Estimates from a network trained on simulations for known or invented materials

ML-r2SCAN+U+rVV10 predicts that YCr2SbO8 (space group P21, No. 4) has a shear modulus of 84 GPa.
ML-r2SCAN+rVV10 predicts that CCl4 (space group P21/c) has a shear modulus of 4.84 GPa.